All results below come from a machine-learned surrogate that estimates what the named method would give; none is a calculation or measurement. Some random noise has been added.

In the surrogate HSE06 description of a single aluminum interstitial attached to the PV complex in α-Ge, the interstitial detachment energy (cost of moving the added interstitial far from the cluster, all species neutral) is 5.5 eV.
Within surrogate HSE06, the incremental binding energy (separate cluster and interstitial minus the combined complex, all neutral) for silicon containing an extra gold atom between lattice sites attached to a dopant-vacancy complex of composition Ge3V comes to 5.45 eV.
Surrogate r2SCAN puts the interface segregation energy (referenced to the dopant inside the semiconductor, negative if the best interface site attracts it) for a single zinc interstitial at the Ge(100) face beneath a layer of Cr (bcc) (remark: an idealized interface) at about -2.8 eV.
The surrogate HSE06 functional places the pair binding energy for neutral defects (energy cost of separating the pair) for the Te_Ge–Ru_i pair in diamond-cubic Ge at 1.1 eV.
What does surrogate HSE06 give for the sequential binding energy (energy with which the preformed neutral cluster holds one further neutral interstitial) of the complex formed when an interstitial nickel atom joins a vacancy whose nearest neighbours include four Sn in diamond-cubic Ge (Fd-3m)? about 1.4 eV.
Property: binding energy (positive if they attract) (between neutral defects); system: Bi on Si's site next to Fe on Ge's site in zinc-blende SiGe (F-43m, an ordered alloy); surrogate HSE06 value: 1.94 eV.
Q: What is the surrogate HSE06 association energy (energy released on pairing) for neutral pair from neutral constituents for Sr on Ge's site next to interstitial W in zinc-blende SiGe (F-43m, an ordered alloy)? A: about 2.3 eV.
For the binding energy of the complex (neutral defects, energy released on pairing) of the platinum–sulfur complex (Pt_i–S_F) in cubic calcium fluoride (Fm-3m, No. 225), surrogate HSE06 yields 7.19 eV.
In this work, the interfacial dopant segregation energy for one molybdenum atom in an interstitial position located at the Ge(110)/LaSi boundary (remark: an idealized interface) at the surrogate r2SCAN level is -3.52 eV.
The surrogate HSE06 functional places the binding energy (positive if they attract) (between neutral defects) for the (V_B–Sn_B) defect complex in h-boron nitride at 6.7 eV.
Density functional theory with surrogate r2SCAN puts the impurity-modified work of separation for an overlayer of Ni(111) on Ta-terminated TaN(0001) (ε-TaN structure) with 8.6e14 atoms/cm² of fluorine at the buried interface (remark: not checked against measurements) at 0.6 J/m2.
Surrogate r2SCAN predicts the relaxed work of separation (cost per unit area of detaching the film, with the impurity on the more favourable face) for a film of Al3Sc(111) on ZrC(001) (rock salt structure) with fluorine at a coverage of 0.90 ML at the interface (remark: not checked against measurements) to be 1.4 J/m2.
Note that the surrogate HSE06 incremental interstitial binding energy for interstitial vanadium added to a vacant site bordered by four Be in substitutional positions in diamond-cubic Ge (Fd-3m) (remark: all defects neutral) is 2.04 eV.
Within the surrogate r2SCAN approximation, the relaxed work of separation (impurity left on the energetically preferred surface) for Ni(111) on TaN-terminated TaN(11-21) (ε-TaN structure) with oxygen at 0.15 monolayer coverage between them (remark: not checked against measurements) takes the value 2.39 J/m2.
Within surrogate HSE06, the incremental interstitial binding energy for the defect in diamond cubic elemental silicon made by adding one zirconium atom in an interstitial position to a monovacancy with three N substituted in its first shell (remark: all defects neutral) comes to 2.63 eV.
